Na2TiO3 (Cmc21) | ML-r²SCAN with spin–orbit coupling | r²SCAN energy gap with spin-orbit interaction 4.54 eV
AlPtF7 (R-3) | ML-HSE06 | predicted lowest direct energy gap with spin–orbit effects 4.32 eV
Y4CoSb3 (P4/mmm), neutral Co vacancy, Co-rich chemical potentials | ML-r2SCAN | energy of formation with atoms fixed at their unrelaxed positions 0.56 eV
Li2SeS4 (C2/m) | ML-r²SCAN with spin–orbit coupling | r²SCAN energy gap with spin-orbit interaction 1.23 eV